Q: What does ML-PBEsol with spin–orbit coupling give for ScNi2Sn (Fm-3m)?
A: The resistivity at 300 K is 42.1 μΩ cm.

Task: estimate the ML-r2SCAN+rVV10 result for bilayer Nb2CuS4 (remark: this method failed a lab check).
Answer: work of separation 0.404 J/m²

Task: estimate the ML-r2SCAN with HSE06 band edges result for PdSi on ZnO(10-10) (remark: this method failed a lab check).
Answer: electron barrier -0.07 eV

Task: estimate the ML-r2SCAN result for V<sub>Ru</sub><sup>×</sup> in InSb<sub>2</sub>As<sub>3</sub>RuRh<sub>2</sub> (P3m1) (μ_Ru at the Ru-rich limit).
Answer: formation energy 1.79 eV